Machine-learning estimates, not calculations

Compound	Space group	Case	Functional	Remark	Result
baddeleyite-type HfO2	-	Sn_Hf-N_i pair	surrogate HSE06	shallow levels aren't counted	(+3/+2) level measured from the valence band maximum 1.19 eV
4H-SiC	P63mc	Be on C's site next to K on Si's site	ML-predicted HSE06	shallow levels aren't counted	ε(+2/+1) − E_V 0.23 eV